* CdCl2 [R-3m]: ML-HSE06 predicted Eg 4.92 eV
* monoclinic C6Rb14Bi2Br8N2O4S2 [P2_1]: ML-HSE06 predicted Eg 2.24 eV